Estimates for ideal, clean interfaces

Cu₃Au(111) deposited on TaC(110) (rock salt type) by ML-estimated r²SCAN+rVV10 (remark: this method has passed no lab check, and failed one on pairs that react) => work of interfacial separation per unit area 3.62 J/m2
C2/m Pt3Si(110) on P4/mmm CuAu(101) by ML-estimated r²SCAN+rVV10 => interface separation energy 3.03 J/m2